ML estimates.

Calculations on Br diffusion via vacancies in ordered EuI₁.₅Br₀.₅ in #2 (ion charge: -1, path: the easiest) with ML-HSE06 on a learned potential's paths yield a migration barrier of 0.9 eV.